Mg2Zn2Sn in I41/a was studied in ML-r2SCAN, where its bulk modulus B equals 55 GPa. Within ML-r2SCAN, Ba$_{7}$Zn$_{4}$Ge$_{6}$ in C2/m is found to have a bulk modulus B of 35.3 GPa.